Estimates, from a fitted model

For each compound: ML-estimated Debye temperature θ_D [K]; ML-estimated average volume per atom [Å³/atom]; ML-estimated total thermal conductivity [W/mK]; ML-estimated heat of formation [eV atom⁻¹]; ML-estimated bulk modulus [GPa]
TeNiGe is 290 18.7 9.1 -0.28 91
RbIn9Fe2 is 200 24 4.81 -0.07 49.6
trigonal In3Si2Te6 (P-31c) is 160 32 0.66 -0.27 25.8
Re0.34Mo0.66 is 380 15.2 27.6 0.03 304
LaIr is 170 23 22.4 -0.65 97
Lu2NiGa8 is 290 17.4 34.0 -0.48 89
tetragonal Ce3Si2 (P4/mbm) is 230 26 1.44 -0.74 53
SrCo2 is 240 18.0 13.2 0.11 74
CaTeAs is 230 27 1.55 -1.13 41.1
NiGaPO is 360 13.7 11.9 -1.10 111
ZrP1.5S0.5 is 480 17.3 9.5 -1.29 135
GaPO2 is 400 14.4 8.3 -1.75 62
P5Zr2C is 470 15.8 10.5 -0.77 133
Y2AsS is 350 23 26.0 -2.05 88
C0.02O0.98 is 200 14.3 2.13 0.11 5.7
CeNaBi2 is 150 31 7.6 -0.80 39.2
LuCo4S2 is 330 13.8 3.42 -0.75 142
LuAl2Rh5 is 360 14.8 25.5 -0.85 191
Rb5Na3Ti3Al2O13 is 390 15.3 1.39 -2.74 65
HfSn2Pd2N is 230 16.9 9.4 -0.74 130
Mg6TeSe5 is 260 27 3.72 -1.43 50
tetragonal Y2SiGa8 (P4/mmm) is 310 18.9 27.1 -0.47 76
tetragonal BaRh1.5Fe0.5P2 (I4/mmm) is 310 19.3 12.7 -0.99 85
TaSnMo is 320 18.1 8.0 -0.13 177
BaNaN is 220 22 1.80 -0.36 42.9
Mg3Ru4B2 is 410 13.2 18.3 -0.28 170
SrCs2SnS4 is 170 32 0.78 -1.46 21.2
Li2TlNi is 240 15.3 65 -0.18 58
Te0.79Se0.21 is 150 32 1.22 -0.03 20.8
SrGa0.81Al0.19Ge is 270 25 10.3 -0.55 51
SmCo2Te2 (I4/mmm) is 220 20 5.1 -0.68 62
BaSbNi0.5Pt0.5 (P-6m2) is 200 28 11.4 -0.88 61